Estimates for ideal, clean interfaces

## δ-NbN(100)/tetragonal CuAu(110) interface
surrogate r²SCAN+rVV10 results
interfacial work of separation: 1.83 J m⁻²

## tetragonal Nb3B2(100)/trigonal SiTe2(0001) interface
surrogate r²SCAN+rVV10 results
interfacial work of separation: 2.61 J m⁻²

## cubic AlAs(100)/trigonal Pr2O2S(01-11) interface
surrogate r²SCAN+rVV10 results
interfacial work of separation: 1.03 J m⁻²

## orthorhombic Pt2Ge3(100)/trigonal SrMg2Bi2(10-11) interface
surrogate r²SCAN+rVV10 results
remark: this method failed a lab check: work of separation
interfacial work of separation: 1.29 J m⁻²